Neural-network predictions for materials that may not exist (not first-principles results)

- La3Ta11Ag2N22 in C2/c: ML-r²SCAN formation energy -1.21 eV/atom
- Rb₆AsP in No. 2: ML-HSE predicted band gap 0.40 eV
- CsErS₂ in No. 194, V_Cs migration, ion charge: 1, path: the easiest: ML-HSE06 on a learned potential's paths migration barrier 0.46 eV
- Ir₂SiHf₃ in No. 7, (010) face: ML-r2SCAN+rVV10 work function 4.21 eV
- FeB₄/CdSe(0001̄) Schottky junction: ML-r²SCAN interface energy 1.80 J/m²
- 1L Bi₂Se₃/Cu(110) interface: ML-r2SCAN+rVV10 with HSE06 band edges (remark: this method failed a lab check) electron barrier -0.81 eV
- Sc₈Al₂Zn₃Ga₂Ag₄W in No. 119: ML-r²SCAN shear modulus 45.3 GPa
- CsCl-type osmium monosilicide: ML-r²SCAN plasma frequency 6.23 eV